Learned estimates of DFT results (not calculations)

ML-r2SCAN+U predicts that monoclinic KNiO2 (No. 12) has an effective mass of a hole (m*h) of 3.3 m_0.

ML-r²SCAN predicts that a (11-24) slab of trigonal PtAu2Al6 (No. 164) has a vacuum work function of 4.40 eV.

ML-r²SCAN gives a (211) slab of cubic Sr7O8 (No. 225) an ionization potential (IP) of 2.95 eV.

ML-r²SCAN predicts that a (1-11) slab of triclinic zinc metatitanate (ZnTiO3) (No. 1) has an ionization potential (IP) of 7.04 eV.